Surrogate-model predictions (not calculations)

Formula & Space group & Method & Remark & Result \\
\hline
MoNbN2(100) surface & Pnma & ML-r2SCAN meta-GGA & - & work function 4.27 eV \\
amorphous Al43Li37Ti20 oxide & - & ML-r2SCAN meta-GGA & a learned potential made the glass & static dielectric constant 10.9 \\